Surrogate-model predictions

ML-estimated HSE06 run on 2H-MoS2, molybdenum-site silicon next to molybdenum-site gallium (remark: shallow levels aren't counted) finished: transition level above valence band (-2/-3) = 0.91 eV
estimated HSE06 run on ZrSiO4 (space group I41/amd, tetragonal), zirconium-site strontium next to silicon-site copper (remark: shallow levels aren't counted) finished: transition level above valence band (-2/-3) = 2.21 eV